Estimates, from a fitted model

Columns: ML-estimated lattice contribution to the thermal conductivity [W/(m K)]; ML-estimated enthalpy of formation [eV atom⁻¹]
Sr2YbBi2: 1.5 -1.0
SrAg2Bi2Se5: 0.50 -0.65
CaCd4Ir2: 2.7 -0.22
Bi2SeI: 0.72 -0.30
Nb0.85Co0.8Ir0.2Sb: 3.5 -0.40
SiTe3As: 1.0 -0.11
NaLaGa4O8: 2.9 -2.5
K6Cs2Sb3: 0.38 -0.55